Machine-learning estimates, not calculations

Formula  Symmetry  System  Method  Result
GaAs (gallium arsenide)  -  defect pair of a gallium monovacancy and substitutional scandium on the gallium site  ML-estimated DFT-HSE06  binding energy E_b (positive means attraction) for Sc(Ga)[0] + V(Ga)[3-] ⇌ (Sc(Ga)–V(Ga))[3-] 0.14 eV
4H-silicon carbide  P6_3mc  defect pair of a silicon monovacancy and substitutional bismuth on the silicon site  surrogate DFT-HSE06  binding energy E_b (positive means attraction) for Bi(Si)[1-] + V(Si)[2-] ⇌ (Bi(Si)–V(Si))[3-] 1.59 eV
zinc-blende SiGe  F-43m  defect pair of substitutional niobium on the silicon site and substitutional carbon on the silicon site, an ordered alloy  ML-estimated DFT-HSE06  binding energy E_b (positive means attraction) for neutral defects 0.18 eV
diamond (carbon)  -  defect pair of a lithium interstitial and a substitutional silicon impurity  ML-predicted DFT-HSE06  binding energy E_b (positive means attraction) for n-type limit, E_F = E_c 1.14 eV